{"compound": "NbC(100)/1L ZrSe2 junction", "method": "ML-r2SCAN+rVV10 with HSE06 band edges", "remark": "this method failed a lab check", "n-type barrier height [eV]": 0.23}
{"compound": "monolayer ZrSe2 on RhTe2", "method": "ML-r2SCAN+rVV10 with HSE06 band edges", "remark": "this method failed a lab check", "n-type barrier height [eV]": 0.27}
{"compound": "Cu(110)/1L SnS2 junction", "method": "ML-r2SCAN+rVV10 with HSE06 band edges", "remark": "this method failed a lab check", "n-type barrier height [eV]": 0.56}
{"compound": "monolayer α-In2Se3 (tetrahedral In down) on Mg(0001)", "method": "ML-r2SCAN+rVV10 with HSE06 band edges", "remark": "this method failed a lab check", "n-type barrier height [eV]": 0.07}